Rough figures, taken from calculations and perturbed at random.

The approximate HSE06 data give the complex binding energy for neutral pair from neutral constituents (positive if bound) for F$_{\mathrm{O}}$–V$_{\mathrm{Y}}$ in cubic yttrium oxide as 4.28 eV.
Method: approximate HSE06; property: complex binding energy for neutral pair from neutral constituents (positive if bound); structure: Ca$_{\mathrm{Hf}}$–Cu$_{\mathrm{i}}$ in monoclinic hafnium oxide (P2$_{1}$/c, monoclinic) (remark: the host may rearrange around Ca_Hf(0)); value: about 6.41 eV.
The approximate HSE06 complex binding energy for neutral pair from neutral constituents (positive if bound) for Cl on O's site next to Hf on Al's site in alpha-Al2O3 (R-3c) (remark: Cl_O–Hf_Al(0) has rearranged away from the named sites; the host may rearrange around Cl_O–Hf_Al(0)) is 2.45 eV.
Q: What is the approximate HSE06 complex binding energy for neutral pair from neutral constituents (positive if bound) for Sc$_{\mathrm{Al}}$–H$_{\mathrm{i}}$ in wurtzite aluminum nitride? A: about 0.0 eV.
The complex binding energy for neutral pair from neutral constituents (positive if bound) obtained with approximate HSE06 for Al$_{\mathrm{Ge}}$–P$_{\mathrm{Ge}}$ in germanium-I is 2.01 eV.
What does approximate HSE06 give for the complex binding energy for neutral pair from neutral constituents (positive if bound) of Li$_{\mathrm{Mg}}$–Sc$_{\mathrm{Mg}}$ in rock-salt magnesium oxide? 6.56 eV.
The complex binding energy for neutral pair from neutral constituents (positive if bound) for C$_{\mathrm{Ge}}$–C$_{\mathrm{Ge}}$ in germanium-I, according to approximate HSE06, is -1.5 eV.
The approximate HSE06 complex binding energy for neutral pair from neutral constituents (positive if bound) for Mg$_{\mathrm{Hf}}$–H$_{\mathrm{i}}$ in o-hafnium oxide (Pca2$_{1}$, orthorhombic) (remark: the host may rearrange around Mg_Hf(0)) is 5.4 eV.
At the approximate HSE06 level, the complex binding energy for neutral pair from neutral constituents (positive if bound) for B on Si's site next to a vacancy of C in 4H-SiC (P63mc) is 3.19 eV.
In the case of Al$_{\mathrm{Si}}$–H$_{\mathrm{i}}$ in beta-silicon nitride, the complex binding energy for neutral pair from neutral constituents (positive if bound) from approximate HSE06 is 4.21 eV.
For Ge$_{\mathrm{Si}}$–Cu$_{\mathrm{i}}$ in diamond cubic silicon, approximate HSE06 gives the complex binding energy for neutral pair from neutral constituents (positive if bound) as about 0.35 eV.
When Hf$_{\mathrm{Al}}$–V$_{\mathrm{N}}$ in wurtzite aluminum nitride (P6$_{3}$mc, hexagonal) is treated with approximate HSE06, the complex binding energy for neutral pair from neutral constituents (positive if bound) is about 2.8 eV.
The value we adopt for the approximate HSE06 complex binding energy for neutral pair from neutral constituents (positive if bound) of Sc$_{\mathrm{Ga}}$–V$_{\mathrm{N}}$ in wurtzite gallium nitride (P6$_{3}$mc, hexagonal) is 0.54 eV.
Here the complex binding energy for neutral pair from neutral constituents (positive if bound) for Ge$_{\mathrm{Si}}$–Ti$_{\mathrm{Si}}$ in β-silicon nitride is given by approximate HSE06 as about 0.22 eV.
[approximate HSE06] The complex binding energy for neutral pair from neutral constituents (positive if bound) for Si$_{\mathrm{Hf}}$–Ti$_{\mathrm{Hf}}$ in zircon-type hafnium silicate is about 0.78 eV.
Estimated complex binding energy for neutral pair from neutral constituents (positive if bound) for Li$_{\mathrm{Zn}}$–Sn$_{\mathrm{Zn}}$ in wurtzite zinc oxide (remark: a level of Li_Zn(0) may be missing; Li_Zn probably holds its hole too weakly here) (approximate HSE06): about 3.0 eV.
The short answer is that the approximate HSE06 complex binding energy for neutral pair from neutral constituents (positive if bound) for Be on C's site next to S on C's site in C (Fd-3m) is about 9.2 eV.
Density functional theory with approximate HSE06 puts the complex binding energy for neutral pair from neutral constituents (positive if bound) for F$_{\mathrm{O}}$–Hf$_{\mathrm{Ga}}$ in monoclinic gallium oxide at about -0.95 eV.
